Values estimated by a neural network for materials that may not exist:

B$_{6}$As(10$\bar{1}$1)/CuAlSe$_{2}$(101) heterojunction by ML-r2SCAN+rVV10 with HSE06 band edges → valence band step from the substrate to the film -0.58 eV
MnCoSi$_{2}$(012) in P2$_{1}$, #4 by ML-r2SCAN meta-GGA → specific surface energy 1.89 J m⁻²